Surrogate-model predictions

* C2/c Cu6Sn5(100) on I4/mmm In(110): surrogate r2SCAN+rVV10 separation work 1.26 J/m^2
* La2O2Te(101) covered by Ru(0001): surrogate r2SCAN+rVV10 (remark: this method failed a lab check: work of separation) separation work 0.92 J/m^2
* Ga(010)–TiO2(101) (anatase structure) interface: surrogate r2SCAN+rVV10 (remark: this method failed a lab check: a work of adhesion's change between two substrates) ideal work of separation (W_sep) 0.58 J/m^2
* Pt2Ge3(201) covered by Nb3Al2C(100): surrogate r2SCAN+rVV10 separation work 3.11 J/m^2
* HoTl(111) covered by IrO2(101): surrogate r2SCAN+rVV10 separation work 4.47 J/m^2
* Cu3Au(100) covered by Na(110): surrogate r2SCAN+rVV10 separation work 1.46 J/m^2
* NdB3O6(10-1) covered by SrNbO3(101): surrogate r2SCAN+rVV10 (remark: this method failed a lab check: work of separation) separation work 1.54 J/m^2
* MgMoN2(10-10) covered by AlTi4N3(0001): surrogate r2SCAN+rVV10 (remark: this method failed a lab check: work of separation) separation work 2.36 J/m^2
* Ag(100) covered by Nb3Si2(110): surrogate r2SCAN+rVV10 separation work 2.69 J/m^2
* Amm2 KNbO3(100) on I4mm Pb2ZrTiO6(110) [perovskite (100)]: surrogate r2SCAN+rVV10 separation work 1.22 J/m^2
* V(110)–Ta-terminated TaN(10−11) (tungsten carbide structure) interface: surrogate r2SCAN+rVV10 (remark: this method has passed no lab check, and failed one on pairs that react) ideal work of separation (W_sep) 4.71 J/m^2
* Cmcm AgCuS(010) on I41/a BaWO4(001): surrogate r2SCAN+rVV10 separation work 0.42 J/m^2
* NaBr(100) covered by B13C2(01-15): surrogate r2SCAN+rVV10 (remark: this method failed a lab check: work of separation) separation work 0.39 J/m^2
* FePt(101) covered by VB2(10-11): surrogate r2SCAN+rVV10 separation work 3.49 J/m^2
* Rb2P3(111) covered by Au(100): surrogate r2SCAN+rVV10 (remark: this method failed a lab check: work of separation) separation work 0.93 J/m^2
* Hf2Te(100) covered by A15 W(100): surrogate r2SCAN+rVV10 separation work 3.11 J/m^2
* Ba(110)–SrF2(111) (fluorite structure) interface: surrogate r2SCAN+rVV10 (remark: this method failed a lab check: a work of adhesion's change between two substrates) ideal work of separation (W_sep) 0.37 J/m^2
* Ag(111) covered by TaN(10-11) (P-6m2): surrogate r2SCAN+rVV10 separation work 2.94 J/m^2
* R-3c Ni3C(01-12) on C2/m Gd3BiO3(001): surrogate r2SCAN+rVV10 (remark: this method failed a lab check: work of separation) separation work 1.97 J/m^2
* I41md TaP(001) on P63mc ZnO(10-10): surrogate r2SCAN+rVV10 (remark: this method failed a lab check: work of separation) separation work 2.94 J/m^2
* Au(100) covered by ThN(100): surrogate r2SCAN+rVV10 separation work 2.64 J/m^2
* Ni3Se2(10-11) covered by Co2FeAl(100): surrogate r2SCAN+rVV10 separation work 2.4 J/m^2
* NbGa3(112) covered by TiRu(111): surrogate r2SCAN+rVV10 separation work 3.94 J/m^2
* Pd(110) covered by HfW2(100): surrogate r2SCAN+rVV10 separation work 5.76 J/m^2